Rough figures, taken from calculations and perturbed at random

* ZnSe (F-43m), interstitial silicon diffusion, zinc-blende, charge +2: approximate r2SCAN diffusion barrier (in all three dimensions) 0.55 eV
* crystalline InGaZnO4, with Ga and Zn ordered in rows, vacancy on the In sublattice and the O vacancy side by side: approximate HSE06 (remark: the host may rearrange around v_In(0)) binding energy (positive if they attract) (between neutral defects) 4.54 eV
* MgO (Fm-3m), Pt interstitial, q = 0, rock-salt: approximate HSE06 long-range migration barrier (in all three dimensions) 1.26 eV
* α-Al2O3, V_O defect in the first coordination shell of substitutional Hf on the Al site: approximate HSE06 complex binding energy for total charge -3 3.45 eV
* zinc-blende ZnTe, migration of the vanadium interstitial, charge state 0, unpaired electrons: 3: approximate r2SCAN (remark: The search reached its limit of time before it had tried every likely hop, so a lower path is likelier than usual; In r2SCAN, at the highest saddle, a mostly filled level lies 0.31 eV above the host's conduction edge, so with that method's gap the defect may not hold this charge there; If the spin changes on the way, to 5 unpaired electrons, the barrier in r2SCAN could be as low as 0.73 eV; If the spin changes on the way, to 5 unpaired electrons, the barrier in HSE06 could be as low as 0.82 eV) migration barrier (in all three dimensions) 0.48 eV
* β-Si3N4, first-neighbour pair formed by a vacant Si site and one Hf atom in place of a host Si atom: approximate HSE06 (remark: Hf_Si–v_Si(-4) may not be converged; Hf_Si–v_Si can rearrange into a lower defect; v_Si(-4) may not be converged; v_Si can rearrange into a lower defect) energy released by the reaction Hf_Si(0) + v_Si(-4) → Hf_Si–v_Si(-4) 2.22 eV
* bixbyite In2O3 (Ia-3), C-on-O substitution with W occupying one In site as its nearest neighbour: approximate HSE06 (remark: C_O–W_In(+7) has rearranged away from the named sites; the host may rearrange around C_O–W_In(+7); C_O–W_In(+7) may not be converged; the host may rearrange around C_O(+4); a level of C_O–W_In may be missing) binding energy (positive if they attract) (C_O(+4) + W_In(+3) → C_O–W_In(+7)) -4.03 eV
* LiTaO3 (R3c), migration of interstitial Ni, rhombohedral, charge +2, unpaired electrons: 2: approximate r2SCAN rate-limiting migration barrier (within the (0 0 1) plane) 2.21 eV
* HfZrO4, Mg atom at an interstitial site in the +2 charge state, ordered ferroelectric: approximate HSE06 migration enthalpy (along [1 0 0]) 2.52 eV
* monoclinic HfO2 (P21/c), Al on Hf's site: approximate HSE06 (remark: the host may rearrange around Al_Hf(+1)) distance of the +1/0 level below the conduction band 4.46 eV
* tetragonal SrTiO3 (I4/mcm), Sc substituting for Ti beside a Nb atom occupying a Ti site: approximate HSE06 (remark: sensitive to the host's soft mode; the perfect host can distort, which the reference lacks) binding energy (positive if they attract) (Fermi level at mid-gap) -0.17 eV
* α-quartz SiO2 (P3221), B at a Si site next to a Li interstitial: approximate HSE06 Fermi-level-dependent binding energy at mid-gap 1.29 eV
* C54 TiSi2, vacancy-assisted Ga on Ti sites (with V_Ti): approximate r2SCAN activation energy for migration (along [1 0 -1]) 3.55 eV
* wurtzite GaN, 1NN complex of a single Cd atom replacing Ga with one Fe atom in place of a host Ga atom: approximate HSE06 binding energy (positive if they attract) (Fermi level at the conduction band's bottom) -0.81 eV
* c-BN, V_B-H_i complex: approximate HSE06 binding energy (Fermi level at the valence band's top) 3.26 eV
* ZrO2, N in interstitial configuration in the +3 charge state, monoclinic: approximate HSE06 hopping barrier for long-range diffusion (within the (1 0 0) plane) 1.73 eV
* molybdenite (MoS2) (P63/mmc), nearest-neighbour pair of Ti substituting for Mo and a vacancy left by a missing Mo atom: approximate HSE06 binding energy (positive if they attract) (Ti_Mo(-1) + v_Mo(-1) → Ti_Mo–v_Mo(-2)) 0.61 eV
* rhombohedral LaAlO3, nearest-neighbor pair of a vacancy on the O site and Ca at a La site: approximate HSE06 binding energy (Fermi level at mid-gap) 0.66 eV
* 3C-SiC, Ta interstitial carrying total charge +4, unpaired electrons: 1: approximate HSE06 rate-limiting migration barrier (in all three dimensions) 2.51 eV
* 2H-WS2, missing W atom beside a Cl_S substitution: approximate HSE06 reaction energy gain for Cl_S(+1) + v_W(-2) → Cl_S–v_W(-1) 2.12 eV
* zinc-blende InP, C on the P sublattice with substitutional Cd on the In site as its nearest neighbour: approximate HSE06 (remark: C_P–Cd_In can rearrange into a lower defect) location of ε(-1/-2) above the valence band edge 0.3 eV
* diamond cubic Si (Fd-3m), 1NN complex of the S-on-Si substitution with S occupying one Si site: approximate HSE06 complex binding energy, S_Si(+1) + S_Si(+1) → S_Si–S_Si(+2) 2.38 eV
* Si2N2O (Cmc21), nearest-neighbor pair of boron on the silicon site and boron at a silicon site: approximate HSE06 (remark: the host may rearrange around B_Si–B_Si(0)) E_B (neutral) 1.2 eV
* zircon, ZrSiO4, nearest-neighbor pair of the O vacancy and P at a Si site: approximate HSE06 complex binding energy for total charge -1 1.53 eV
* Nb, Zn on Nb moving with a neighbouring V_Nb, bcc: approximate r2SCAN hopping barrier for long-range diffusion (in all three dimensions) 0.97 eV
* HfSiO4 (I41/amd), F on O's site next to F on O's site: approximate HSE06 (remark: F_O–F_O(0) has rearranged away from the named sites; the host may rearrange around F_O–F_O(0)) transition level above valence band (+2/0) 4.73 eV
* zinc-blende GaAs (F-43m), S on As's site next to interstitial H: approximate HSE06 binding energy (positive if they attract) (S_As(+1) + H_i(-1) → S_As–H_i(0)) 0.8 eV
* wurtzite AlN, nearest-neighbour pair of O substituting for N and Hf occupying one Al site: approximate HSE06 binding energy for E_F pinned at the valence band's top -0.39 eV
* zinc-blende SiGe, H_i-H_i complex, an ordered alloy: approximate HSE06 E_B (neutral) 1.86 eV
* TiN, vacancy-assisted F on N sites (with V_N), rock-salt: approximate r2SCAN hopping barrier for long-range diffusion (in all three dimensions) 2.66 eV
* wurtzite ZnO (P63mc), Cl_O-N_O complex: approximate HSE06 defect-pair binding energy for Cl_O(+1) + N_O(-1) → Cl_O–N_O(0) 0.45 eV
* zinc-blende AlAs, diffusing S interstitials carrying total charge -2: approximate HSE06 activation energy for migration (in all three dimensions) 1.44 eV